Estimated by a model fitted to DFT

We ran ML-predicted HSE06 on Fe on Zr's site next to interstitial C in monoclinic ZrO2 [P21/c] and found that its binding energy (positive if they attract) (Fermi level at the host's own trapped hole's level) is 0.07 eV.
When Ca on Al's site next to interstitial Na in alpha-Al2O3 [R-3c] is calculated with ML-estimated HSE06, the binding energy (positive if they attract) (between neutral defects) is 7.62 eV.